Q: What does ML-r2SCAN+rVV10 give for purple plague (111)/monolayer tin diselenide?
A: The unrelaxed work of separation W$_{sep}$ is 2.4 J m⁻².

Q: What does ML-r2SCAN+rVV10 with HSE06 band edges give for monolayer MoSe2 on CoSi2(110) (remark: this method failed a lab check)?
A: The φ$_{Bn}$ is 0.7 eV.